Estimated by a model fitted to DFT

Formula; Symmetry; Case; Method; Migration barrier [eV]
4H-SiC; P63mc, #186; tantalum diffusing interstitially, 3+ charge state; ML-hybrid DFT (HSE06); 2.44
zincblende ZnTe; F-43m, #216; iron diffusing interstitially, 2+ charge state; ML-DFT (r2SCAN); 0.64
rutile TiO2; P42/mnm, #136; molybdenum diffusing interstitially, 3+ charge state; ML-estimated hybrid DFT (HSE06); 1.86
wurtzite ZnO; P63mc, #186; oxygen-vacancy-assisted migration of oxygen-site silicon, neutral charge state; ML-estimated DFT (r2SCAN); 2.13
monoclinic ZrO2; P21/c, #14; vanadium diffusing interstitially, 3+ charge state; estimated DFT (r2SCAN); 2.43
rocksalt TiC; Fm-3m, #225; carbon-vacancy-assisted migration of carbon-site gold; ML-estimated DFT (r2SCAN); 4.47
zincblende GaP; F-43m, #216; tin diffusing interstitially, 4+ charge state; ML-DFT (r2SCAN); 2.01
zincblende AlAs; F-43m, #216; arsenic-vacancy-assisted migration of arsenic-site phosphorus, 1+ charge state; ML-DFT (r2SCAN); 2.53
Si2N2O; Cmc21; Cr migration by the interstitial mechanism, orthorhombic, charge +3; ML-estimated DFT (r2SCAN); 0.72
LaAlO3; R-3c; N migration by the interstitial mechanism, rhombohedral, charge +1; ML-predicted DFT (r2SCAN); 1.84
zincblende InP; F-43m, #216; nitrogen diffusing interstitially, 1- charge state; ML-DFT (r2SCAN); 1.56
ZnSe; F-43m; Hf migration by the vacancy mechanism, zinc-blende, on Zn's site, paired with a vacancy of Zn, charge 0; surrogate hybrid DFT (HSE06); 1.65
TiSi2; Fddd; Br migration by the vacancy mechanism, C54, on Si's site, paired with a vacancy of Si; ML-DFT (r2SCAN); 1.07
bixbyite Sc2O3; Ia-3, #206; scandium-vacancy-assisted migration of scandium-site hafnium, 2- charge state; surrogate hybrid DFT (HSE06); 3.25